Estimates, from a fitted model

For each compound: ML-estimated melting point [K]; ML-estimated thermal conductivity [W/(m K)]; ML-estimated linear thermal expansion coefficient [×10⁻⁶ K⁻¹]
K₂Zr(PS₃)₂ 1009, 1.2, 24.9
YbSn₂ 1186, 19, 17.4
TlTaO₄ 1594, 4.7, 5.0
Tm₂₆Ir₈In₉ 1539, 5.9, 12.0
Al4Ti3O12 1957, 5.1, 9.1
LuN2Ni 1805, 14, 9.4
CaHgCl₄ 724, 0.71, 24.6
Sn₉Zr₂₆Ru₈ 1874, 7.7, 9.3